Values estimated by a neural network for real and hypothetical materials (not calculations)

crystal, space group, theory, result
HfMg3Fe3Pt8Rh, "R3m, rhombohedral", ML-r2SCAN meta-GGA, unscreened plasma frequency 3.58 eV
Co3Si2Sc, C2/c, ML-r2SCAN meta-GGA, unscreened plasma frequency 2.36 eV
Ti4Ag3Sn2, "C2/m, monoclinic", ML-r2SCAN meta-GGA, unscreened plasma frequency 2.04 eV
PtCo4Al5, R-3m, ML-r2SCAN meta-GGA, unscreened plasma frequency 4.14 eV
ZrFe2Ge2, Pmma, ML-r2SCAN meta-GGA, unscreened plasma frequency 2.18 eV
Ca4Au3Sb, Im-3m, ML-r2SCAN meta-GGA, unscreened plasma frequency 4.38 eV
PbTiS2, "P6_3/mmc, hexagonal", ML-r2SCAN meta-GGA, unscreened plasma frequency 4.37 eV
MgLaBi6, P4/mmm, ML-r²SCAN+rVV10, unscreened plasma frequency 5.67 eV
Mn2Si, "C2/m, monoclinic", ML-r2SCAN meta-GGA, unscreened plasma frequency 2.54 eV
Ag4In2S5, "R-3m, rhombohedral", ML-r²SCAN+rVV10, unscreened plasma frequency 1.19 eV
BaCaGa, "I4mm, tetragonal", ML-r2SCAN meta-GGA, unscreened plasma frequency 3.30 eV
MgY3Ru, P21/m, ML-r2SCAN meta-GGA, unscreened plasma frequency 2.13 eV
TaTiO, "P4/nmm, tetragonal", ML-r2SCAN meta-GGA, unscreened plasma frequency 4.42 eV
FeNiRh, "I4mm, tetragonal", ML-r2SCAN meta-GGA, unscreened plasma frequency 5.76 eV
Mg14HfZn, "R-3m, rhombohedral", ML-r2SCAN meta-GGA, unscreened plasma frequency 4.22 eV
ScNbCN, "R3m, rhombohedral", ML-r2SCAN meta-GGA, unscreened plasma frequency 5.44 eV
Y3PtSn3, C2/m, ML-r2SCAN meta-GGA, unscreened plasma frequency 2.45 eV
ScTiGe, "P4/nmm, tetragonal", ML-r2SCAN meta-GGA, unscreened plasma frequency 2.62 eV
Al7Ni3Ge7Pd15, "P-4m2, tetragonal", ML-r2SCAN meta-GGA, unscreened plasma frequency 4.91 eV
TiNbMoIr, "F-43m, cubic", "ML-r²SCAN, from the Fermi surface", ⟨ħω_p⟩ 3.39 eV
Ba2SnBi8Au4, "P4mm, tetragonal", ML-r²SCAN+rVV10, unscreened plasma frequency 3.89 eV
Zr3IrSn, P21/m, ML-r2SCAN meta-GGA, unscreened plasma frequency 2.64 eV
CrMnGe2, P4/nmm, ML-r2SCAN meta-GGA, unscreened plasma frequency 3.25 eV
Mg2Rh2Ga, "P4/mbm, tetragonal", ML-r2SCAN meta-GGA, unscreened plasma frequency 4.32 eV